Br5 Ca2 Cs3 I2 (I4/mmm, No. 139) by ML-DFT (r2SCAN) => static permittivity 7